# Estimates from a network trained on simulations for materials that may not exist (not calculations)

an ML model of the study of a defect (r2SCAN, against HSE06's band edges) run on NaAuC2 in P4/mmm, N on the C site (remark: further charges may be stable) finished: defect formation energy at mid-gap under the most favorable growth conditions = 1.3 eV